In place of calculations or measurements, all entries below give a machine-learned model's estimate of what the named method would yield. Some random noise has been added.

What does ML-r2SCAN give for the interfacial segregation energy of an interface between PdGe and Ge(111) containing an interstitial Ru atom (remark: an idealized interface)? -2.4 eV.
In the ML-r2SCAN description of P occupying one Ge site at the Sb (arsenic type)/Ge(001) interface (remark: an idealized interface), the best-site segregation energy is -0.73 eV.
Density functional theory with ML-r2SCAN puts the segregation energy (final minus initial energy as the dopant leaves the semiconductor interior for the best interface site) for a single Co interstitial at the Si(001) face beneath a layer of Mg (remark: an idealized interface) at -2.05 eV.
ML-r2SCAN dopant segregation energy for the B interstitial at an interface site in the amorphous Hf0.7Al0.3O1.59N0.18/SiGe(001) stack (remark: an idealized interface; a learned potential made the glass): -1.67 eV.
Using ML-r2SCAN, we find that the segregation energy per dopant atom for an interstitial W atom at the interface that Si(111) forms with CaGe2 (CaSi2 type) (remark: an idealized interface) is -0.7 eV.
For a single S atom replacing Si at the interface of amorphous Dy2O3 on SiGe(001) (remark: an idealized interface; a learned potential made the glass), the interface segregation energy at the ML-r2SCAN level of theory is -1.6 eV.
For the segregation energy per atom (most stable interface position minus a position inside the semiconductor) of interstitial W located at the Si(001)/Lu5Si3 boundary (remark: an idealized interface), ML-r2SCAN yields -2.6 eV.
If you need the interface segregation energy (lowest-energy interface site minus semiconductor bulk site) for the Zr interstitial located at the Si(110)/V3Ge boundary (remark: an idealized interface), ML-r2SCAN gives -2.72 eV.
The ML-r2SCAN energy of segregation (dopant at the optimal interface site minus dopant in the semiconductor) for substitutional As at the interface between CoSi2 (fluorite type) and Ge(001) (remark: an idealized interface) is -1.0 eV.
The segregation energy (energy change on moving the dopant from inside the semiconductor to its most stable interface site) that ML-r2SCAN assigns to the F interstitial at an interface site in the VSi2 (CrSi2 type)/SiGe(001) stack (remark: an idealized interface) is about -1.5 eV.
The value we adopt for the ML-r2SCAN interface segregation energy (lowest-energy interface site minus semiconductor bulk site) of one C atom in place of a host Si atom at the interface of Si(001) with an overlayer of YZn (remark: an idealized interface) is -1.2 eV.
If ML-r2SCAN is used for an extra Mo atom between lattice sites at the buried interface of ZrGe-covered Si(001) (remark: an idealized interface), the resulting minimum segregation energy (interface minus semiconductor interior, at the most favourable site) is -2.5 eV.
For substitutional In sitting between the Zr (hcp) film and the Ge(111) surface (remark: an idealized interface), the ML-r2SCAN dopant segregation energy (positive if the dopant prefers the semiconductor interior to every interface site) is about -0.53 eV.
Evaluating the energy of segregation (dopant at the optimal interface site minus dopant in the semiconductor) for Sn substituting for Si at the plane of contact between YC2 and Si(110) (remark: an idealized interface) with ML-r2SCAN gives -0.39 eV.
For the dopant segregation energy (best interface site relative to the semiconductor interior, negative if the interface is preferred) for the Mo (bcc)/Ge(001) interface with the H interstitial (remark: an idealized interface), the ML-r2SCAN value is -1.5 eV.
For a single Zn atom replacing Ge at the plane of contact between Lu5Si3 and Ge(001) (remark: an idealized interface), ML-r2SCAN gives the bulk-to-interface transfer energy (dopant energy at the best interface site minus that in the semiconductor) as -1.5 eV.
We consider Sn substituting for Si at the interface between ZrW2 and Si(110) (remark: an idealized interface), for which the ML-r2SCAN segregation energy (best interface site versus semiconductor bulk, negative values favour pile-up) is -0.7 eV.
Question: For Re (hcp) on Si(110) with Zn occupying one Si site at the interface (remark: an idealized interface), what is the segregation energy (negative when the best interface site is more stable than a site inside the semiconductor) in ML-r2SCAN? Answer: -2.7 eV.
